Surrogate-model predictions

According to estimated r2SCAN+rVV10, an I4/mcm Ni2B(101)/I4/mmm In(101) junction has a work of separation W_sep of 2.7 J/m^2.

According to estimated r2SCAN+rVV10, P63/mmc Ti3SiC2(0001) on P63/mcm Sc5Ge3(0001) has a work of separation W_sep of 3.4 J/m^2.

According to estimated r2SCAN+rVV10, a Pm-3m TmIn3(111)/P63/mmc InSe(0001) junction (remark: this method failed a lab check: work of separation) has a work of separation W_sep of 0.4 J/m^2.

At the estimated r2SCAN+rVV10 level, an I-42m Cu2HgSiTe4(103)/Fm-3m LiI(110) junction shows a work of separation W_sep of 0.3 J/m^2.

At the estimated r2SCAN+rVV10 level, Fm-3m Cu(110) on Fm-3m Al(111) shows a work of separation W_sep of 3.2 J/m^2.

At the estimated r2SCAN+rVV10 level, a Cmcm TaB(010)/Fd-3m LiZn(100) junction shows a work of separation W_sep of 3.2 J/m^2.

At the estimated r2SCAN+rVV10 level, a Cmcm BaPd(010)/I-42d CuInTe2(001) junction (remark: this method failed a lab check: work of separation) shows a work of separation W_sep of 1.8 J/m^2.

At the estimated r2SCAN+rVV10 level, Cmcm ZrSi(010) on Pa-3 PtP2(100) (remark: this method failed a lab check: work of separation) shows a work of separation W_sep of 2 J/m^2.

According to estimated r2SCAN+rVV10, a Fdd2 Y3Ge5(001)/P63/mmc Ho(10-10) junction has a work of separation W_sep of 2.6 J/m^2.

At the estimated r2SCAN+rVV10 level, R-3m ScAlCO(01-12) on Pna21 ZnGeN2(100) shows a work of separation W_sep of 1.6 J/m^2.

According to estimated r2SCAN+rVV10, a P63/mcm Zr5Al3C(0001)/P42/mnm MoO2(100) junction has a work of separation W_sep of 2.8 J/m^2.

At the estimated r2SCAN+rVV10 level, a P-3m1 Zr5Te6(10-10)/P6/mmm YSi2(11-20) junction shows a work of separation W_sep of 1.1 J/m^2.

At the estimated r2SCAN+rVV10 level, the Be(0001)/MnP-structured NiSi(111) interface (remark: this method has passed no lab check, and failed one on pairs that react) shows a work of separation W_sep of 2.8 J/m^2.

According to estimated r2SCAN+rVV10, a Pm-3m YPt3(100)/Pm-3n Nb3Pt(100) junction has a work of separation W_sep of 5.3 J/m^2.

At the estimated r2SCAN+rVV10 level, a P63/mmc V2GaC(10-10)/P63/mmc Zr3Al3C5(0001) junction shows a work of separation W_sep of 1.7 J/m^2.

According to estimated r2SCAN+rVV10, a Fd-3m LaMg2(110)/Fm-3m Rh(110) junction has a work of separation W_sep of 4.2 J/m^2.

According to estimated r2SCAN+rVV10, a Fm-3m TaN(100)/Pnma YScO3(001) junction (remark: this method failed a lab check: work of separation) has a work of separation W_sep of 2.5 J/m^2.

According to estimated r2SCAN+rVV10, a Fm-3m ErSb(100)/Fm-3m MnSe(100) junction (remark: this method failed a lab check: work of separation) has a work of separation W_sep of 0.9 J/m^2.

At the estimated r2SCAN+rVV10 level, I-42m Ag2BaGeS4(001) on I41/a HfGeO4(001) shows a work of separation W_sep of 0.5 J/m^2.

At the estimated r2SCAN+rVV10 level, a Fm-3m PbSe(100)/F-43m CuBr(110) junction shows a work of separation W_sep of 0.3 J/m^2.

At the estimated r2SCAN+rVV10 level, an I4/mmm In(101)/P63/mmc CuS(0001) junction shows a work of separation W_sep of 1.1 J/m^2.

According to estimated r2SCAN+rVV10, P63/mmc Tm(0001) on Pm-3m LaB6(111) has a work of separation W_sep of 2.9 J/m^2.

According to estimated r2SCAN+rVV10, a P-3m1 SrMg2Sb2(0001)/F-43m ZnSe(110) junction has a work of separation W_sep of 0.6 J/m^2.

At the estimated r2SCAN+rVV10 level, the Os(0001)/Sr-terminated orthorhombic perovskite-structured SrSnO3(010) interface (remark: this method failed a lab check: a work of adhesion's change between two substrates) shows a work of separation W_sep of 0.9 J/m^2.